According to ML-DFT-r2SCAN, NaSr2ThO6 (Fm-3m) has an electron effective mass m* of 3.3 mₑ.

At the ML-r²SCAN+rVV10 level, C10H8CuN2O6V2 (P-1, #2) shows an electron effective mass m* of 20.0 mₑ.

According to ML-r²SCAN+U, NiFeRhO4 (P4122) has an electron effective mass m* of 7.0 mₑ.

At the ML-r²SCAN+rVV10 level, Cd3Na2Se2S4 (P4/mbm, #127) shows an electron effective mass m* of 0.36 mₑ.

According to ML-DFT-r2SCAN, Ni4Na3RbF12 (Im-3, #204) has an electron effective mass m* of 6.4 mₑ.

According to ML-r²SCAN+rVV10, AgYBaTe2Se (Cmcm, #63) has an electron effective mass m* of 0.54 mₑ.

At the ML-r²SCAN+rVV10 level, K5Bi2SbPb2Se12 (Pnma, #62) shows an electron effective mass m* of 0.63 mₑ.

At the ML-DFT-r2SCAN level, AgAlSiTe4 (I-4) shows an electron effective mass m* of 0.53 mₑ.

At the ML-r²SCAN+rVV10 level, Mo2InAlHfO11 (P-1, #2) shows an electron effective mass m* of 3.9 mₑ.

According to ML-r²SCAN+rVV10, BaGePbO4 (P2_12_12_1, #19) has an electron effective mass m* of 1.40 mₑ.

According to ML-DFT-r2SCAN, MoBaO4 (Pnma, #62) has an electron effective mass m* of 5.0 mₑ.

At the ML-r²SCAN+rVV10 level, Hg5Pa2U3Li5Cl30 (R-3, #148) shows an electron effective mass m* of 26.4 mₑ.

According to ML-r²SCAN+rVV10, GeBr2 (R3) has an electron effective mass m* of 0.85 mₑ.

At the ML-r²SCAN+rVV10 level, RbSc2F7 (Cmmm) shows an electron effective mass m* of 2.45 mₑ.

According to ML-r²SCAN+rVV10, CsFrP3 (Fmmm) has an electron effective mass m* of 0.64 mₑ.

According to ML-r²SCAN+U, VBiSr2O6 (Cmc2_1, #36) has an electron effective mass m* of 3.7 mₑ.

According to ML-DFT-r2SCAN, InCs2GeO3N (Pmn2_1, #31) has an electron effective mass m* of 0.34 mₑ.

At the ML-DFT-r2SCAN level, ScMgNaTeSe2 (R3m, #160) shows an electron effective mass m* of 0.86 mₑ.

At the ML-r²SCAN+rVV10 level, NbTeI3 (C2/c) shows an electron effective mass m* of 2.06 mₑ.

According to ML-r²SCAN+U+rVV10, WI2F2 (Cmmm, #65) has an electron effective mass m* of 0.98 mₑ.

According to ML-r²SCAN+U, TcBaSi3O9 (P-6c2, #188) has an electron effective mass m* of 20.1 mₑ.

At the ML-r²SCAN+U level, Ba3Ca2Hg4Se16Cl8 (P-1) shows an electron effective mass m* of 1.34 mₑ.

At the ML-r²SCAN+rVV10 level, C12H14N2 (P2_1, #4) shows an electron effective mass m* of 3.5 mₑ.